Output of a DFT surrogate for materials that may not exist (not simulated directly):

When orthorhombic Li6Al3NbF20 (space group Cmm2) is calculated with ML-GW (G0W0 from r2SCAN), the estimated band gap is 9.54 eV.

When a neutral Nb vacancy in Nb2AsP (space group Imm2) (Nb-rich) is calculated with ML-r2SCAN, the energy of formation is 4.23 eV.

When a (110)-oriented orthorhombic DyAg5Al7 surface (space group Imm2) is calculated with ML-r2SCAN, the workfunction is 4.21 eV.

When R-3m RbTbS2(10-14)/I41/amd TiO2(112) is calculated with ML-r2SCAN+rVV10 with HSE06 band edges (remark: 4f levels left out), the valence band offset E_v(RbTbS2) − E_v(TiO2) is 2.36 eV.

When tetragonal Na3LuAl2F12 (space group I41/a) is calculated with ML-r2SCAN0, the static dielectric constant ε_0 is 7.1.

We ran ML-PBEsol with spin–orbit coupling on RhSbTe4 (space group P2/m) and found that its bulk resistivity at room temperature is 55 μΩ·cm.

When C5H9NS2 (space group P-1) is calculated with ML-r2SCAN+rVV10, the bulk modulus B_0 is 10.9 GPa.

When BeZnCdO3 (space group Cmc21) is calculated with ML-r2SCAN, the bulk modulus B_0 is 152 GPa.

When ScPS4 (space group P1) is calculated with ML-r2SCAN+rVV10, the electron effective mass is 1.33 mₑ.

When a neutral vacancy on the vanadium sublattice in triclinic Ir7V11O24 (space group P1) (V-rich growth conditions) is calculated with ML-r2SCAN+U, the energy of formation is 2.89 eV.

We ran ML-HSE06 with spin–orbit coupling on the Al0.375Ga0.625As0.875P0.125–AlP heterointerface grown on AlAs(001) (remark: this method failed a lab check) and found that its conduction band offset E_c(AlP) − E_c(Al0.375Ga0.625As0.875P0.125) is -0.64 eV.

We ran an ML model of a dielectric-dependent hybrid with spin–orbit coupling on the SrSnO3–BaxPb1−xSnO3 (x = 0.5) heterointerface grown on AgNbO3(001) (remark: this method failed a lab check) and found that its valence band offset E_v(SrSnO3) − E_v(Ba0.5Pb0.5SnO3) is -0.86 eV.

When antimony-site germanium in cubic Pa3Rh3Sb4 (space group I-43d) is calculated with ML-r2SCAN with HSE06 band edges (remark: further charges may be stable), the charge-state transition level (0/-1) referenced to the VBM is 0.01 eV.

We ran ML-r2SCAN+rVV10 on a (010)-oriented orthorhombic Y4SbSe2 surface (space group Cmcm) and found that its workfunction is 3.42 eV.

When triclinic CdSnGeO5 (space group P-1) (temperature: 300) is calculated with ML-r2SCAN, the mean κ_lat at 300 K with no phonon–isotope scattering (r2SCAN phonon BTE) is 2.53 W/(m·K).

When orthorhombic MnSnS3 (space group Pnma) is calculated with ML-r2SCAN+rVV10, the electron effective mass is 0.97 mₑ.